A fitted model's guesses for materials that may not exist (not simulated directly)

When the hexagonal NbSi2(0001)/cubic PbS(111) interface is calculated with ML-r2SCAN+rVV10 with HSE06 band edges (remark: this method failed a lab check), the electron barrier is -0.22 eV. When the (001) face of tetragonal zirconium oxide (ZrO2) (space group I4/mmm) is calculated with ML-r2SCAN+U+rVV10, the ionization potential is 7.79 eV. We ran ML-r2SCAN+rVV10 on the (0001) face of trigonal strontium rhenium oxide (SrRe2O8) (space group P-3m1) and found that its ionization potential is 9.00 eV. We ran ML-r2SCAN+rVV10 on bilayer NbCoTe2 (remark: this method failed a lab check) and found that its work of separation is 0.372 J/m². When InGaAs2(001) covered by Ca2N is calculated with ML-r2SCAN with HSE06 band edges (remark: this method failed a lab check), the electron barrier is -0.34 eV. We ran ML-r²SCAN on the a-SiO2/a-HfO2 interface with Ag–Lu oxide interlayer (cation ratio 75:25) (remark: a learned potential made the glass; this method failed a lab check; the HfO2 is largely crystalline) and found that its threshold shift is -0.870 V. We ran an ML model of a learned potential on amorphous Ge29Te35Se36 and found that its density is 4.67 g/cm³. When orthorhombic Zn2H2IN7 (space group Pnma) (temperature: 300) is calculated with ML-r²SCAN, the mean lattice thermal conductivity with one isotope of each element at 300 K by the Boltzmann equation in r2SCAN is 1.37 W/(m K). We ran ML-r²SCAN on rhombohedral La-Al compound La2Al17 (space group R-3m) and found that its estimated band gap is 0.00 eV. We ran ML-r²SCAN on Sc4Co8Ge3P (space group Pm-3m) and found that its shear modulus is 90 GPa. We ran ML-r2SCAN+U and HSE06 on orthorhombic copper gallium oxide (CuGa2O4) (space group P212121) and found that its static dielectric constant is 11.5. When 3C-SiC(001) covered by Ta2B is calculated with ML-r2SCAN with HSE06 band edges (remark: this method failed a lab check), the electron barrier is 0.41 eV. When triclinic gadolinium hafnium germanide (GdHfGe2) (space group P-1) is calculated with ML-r²SCAN, the formation energy is -0.79 eV per atom. When the (311) face of cubic barium protactinium oxide (Ba2Pa2O7) (space group Fd-3m) is calculated with ML-r2SCAN+rVV10, the surface energy is 1.25 J/m². We ran ML-HSE06 on monoclinic Mg-Cu-Ga compound Mg2Cu3Ga2 (space group C2/m) and found that its estimated band gap is 0.00 eV. When cubic MgSe(100)/cubic InSb(110) is calculated with ML-r2SCAN+rVV10 with HSE06 band edges, the valence offset (film less substrate) is -1.14 eV. When Ge15Sb11Se74 glass is calculated with ML-r2SCAN with HSE06's shift (remark: a learned potential made the glass; this method failed a lab check), the estimated Tauc gap is 1.58 eV. When orthorhombic calcium copper cadmium oxide (Ca14CuCdO16) (space group Pmmm) is calculated with ML-r2SCAN+U and HSE06, the electronic permittivity is 3.51. When Sr0.5Ca0.5SnO3/LaAlO3 on K0.5Ag0.5Ta0.25Sb0.75O3(001) is calculated with an ML model of a dielectric-dependent hybrid + SOC (remark: this method failed a lab check), the hole barrier from the first layer into the second is -0.81 eV. When amorphous Si70Mg30 oxynitride with 5% N is calculated with an ML model of a learned potential, the density is 2.46 g/cm³. We ran ML-r2SCAN+U on a learned potential's paths on oxygen vacancy hopping in tetragonal indium rhodium oxide (InRhO3) (space group P42/nmc) (ion charge: 2, path: the easiest) and found that its migration barrier is 1.08 eV. When H12PbC6O4 (space group P1) is calculated with ML-r2SCAN+rVV10, the shear modulus is 8.8 GPa. When triclinic C8H8O3 (space group P-1) is calculated with ML-HSE06, the estimated band gap is 3.79 eV. We ran ML-r2SCAN+rVV10 on La8N33Se37Te22 glass (remark: a learned potential made the glass) and found that its formation energy is -0.24 eV/atom.